# Learned estimates of DFT results for known or invented materials

Calculations on the P63/mmc Zn(10-10)/Fm-3m GeTe(100) interface with ML-r2SCAN+rVV10 with HSE06 band edges (remark: this method failed a lab check) yield an electron Schottky barrier of 0.29 eV.
With ML-r2SCAN+rVV10 with HSE06 band edges, we obtain for F-43m YPtSb(110) on F-43m CuBr(100) a hole barrier from YPtSb into CuBr of 1.29 eV.
With ML-r2SCAN, we obtain for amorphous Fe76Ca14P7Ba3 (remark: a learned potential made the glass) a density of 5.72 g cm⁻³.
Calculations on Ra3MoN4 [P21, monoclinic] with ML-r2SCAN, quasi-harmonic to first order yield a r2SCAN-calculated average linear thermal expansivity at T = 300 K of 12.3 10⁻⁶/K.
With ML-r2SCAN+rVV10, we obtain for PdTeSe in bilayer form (remark: this method failed a lab check) a work of separation W_sep of 0.597 J/m^2.
With ML-r2SCAN+rVV10 with HSE06 band edges, we obtain for the P-3m1 ZrTe2(0001)/Ibam Ba2ZnBi2(010) interface (remark: this method failed a lab check) an electron Schottky barrier of 0.45 eV.
Calculations on Cr15O37I3 [C2/m, monoclinic] with ML-r2SCAN yield a compression modulus of 62 GPa.
Calculations on the Pt(001)/NiSi2(110) interface with ML-r2SCAN+rVV10 (remark: this method failed a lab check) yield a W_sep of 4.61 J/m^2.